Estimates, from a fitted model

For each compound: ML-estimated enthalpy of formation from the elements [eV/atom]; ML-estimated isotropic shear modulus [GPa]; ML-estimated θ_D [K]
orthorhombic I$_{2}$Pt (space group Cmc2$_{1}$, no. 36) -0.15, 10, 118
PtSi3 -0.19, 53, 345
S3Bi -0.26, 18, 196
Ba$_{4}$GaNbO$_{8}$ -3.02, 46, 341
Sn$_{2}$Cu -0.05, 28, 231
Na$_{2}$Hf$_{3}$Br$_{12}$O -1.80, 7.7, 128
Te$_{4}$Se$_{9}$ -0.02, 14, 159
TaO$_{3}$ -2.91, 90, 413
K$_{4}$EuI$_{6}$ -1.74, 7.0, 129
MnRu -0.09, 100, 420
As$_{2}$O$_{8}$Sr$_{3}$ -2.62, 41, 388
Na$_{3}$CrAs$_{3}$ -0.43, 13, 219
Cd$_{0.99}$Fe$_{0.01}$O -1.33, 48, 340
Ru$_{2}$SC -0.10, 80, 385
Na$_{2}$H$_{2}$SeO$_{5}$ -1.38, 15, 336
CsF$_{4}$In -2.92, 19, 242
H3Na(MoO4)2 -1.72, 19, 337
MoNaO3 -2.10, 69, 530
KGaBi$_{2}$Se$_{5}$ -0.64, 15, 170
Li$_{0.4}$Ni$_{0.6}$Si -0.41, 66, 536
Ag$_{8}$SiSe$_{6}$ -0.23, 13, 151
Ta$_{5}$As -0.27, 90, 279
Li$_{2}$Cu$_{3}$I$_{6}$Cl$_{2}$ -0.74, 7.8, 143
Fe$_{2}$Cr$_{2}$TeO$_{9}$ -1.82, 90, 589